Machine-learning estimates, not calculations

compound	functional	remark	work of separation [J/m²]
GeAsSe(001)/NaH(100)	ML-estimated r²SCAN+rVV10	-	0.26
Ti₂InN(0001)/Nd₂O₂Te(103)	ML-estimated r²SCAN+rVV10	this method failed a lab check: work of separation	2.07
Immm Nb3B4(001) on Fm-3m Na2S(110)	ML-estimated r²SCAN+rVV10	this method failed a lab check: work of separation	1.12
TiIr₃(110)/Hf₅Si₃(10-10)	ML-estimated r²SCAN+rVV10	-	6.08
Co₂MnSi(110)/Na₂HgO₂(001)	ML-estimated r²SCAN+rVV10	this method failed a lab check: work of separation	0.56
VP(10-10)/CsN₃(100)	ML-estimated r²SCAN+rVV10	this method failed a lab check: work of separation	0.25
CrSb(10-10)/YSe(100)	ML-estimated r²SCAN+rVV10	-	1.16
tetragonal PbTiO₃(100)/SrSb₂O₆(10-11)	ML-estimated r²SCAN+rVV10	-	1.2
Pm-3m SrTiO3(110) on Fd-3m Ge(100)	ML-estimated r²SCAN+rVV10	-	0.98
HfRu(111)/Nb₂B₃(111)	ML-estimated r²SCAN+rVV10	-	4.22
Pt₃Ge₂(100)/Si(111)	ML-estimated r²SCAN+rVV10	this method failed a lab check: work of separation	3.2
TiRu(110)/hexagonal Co(10-11)	ML-estimated r²SCAN+rVV10	-	4.58